Estimates, from a fitted model

# ML-estimated thermal conductivity [W m⁻¹ K⁻¹]; ML-estimated linear thermal expansion coefficient [10⁻⁶/K]; ML-estimated bulk modulus [GPa]; ML-estimated atomic volume [Å³]; ML-estimated enthalpy of formation from the elements [eV/atom]
Cu$_3$NbS$_{3.96}$Se$_{0.04}$ is 3.89 12 43.0 20.3 -0.71
Nd$_3$Ga$_{4.97}$La$_{0.03}$O$_{12}$ (space group No. 230) is 6.7 7.8 167 12.24 -2.9
NiO$_2$ is 61 9 75 9.76 -0.77
Pb$_7$Cr$_2$Ba$_3$O$_{19}$ is 1.04 16 56 16.85 -1.8
CeAsS$_2$O is 1.03 14 61 20.5 -1.9
Te$_5$V is 4.68 16 27.1 29.8 -0.17
Cd$_2$As$_{0.41}$Sb$_{1.59}$S$_5$ is 0.63 16 32.3 23.7 -0.45
LiH$_{0.5}$F$_{0.5}$ is 6.5 33 43.0 8.48 -1.8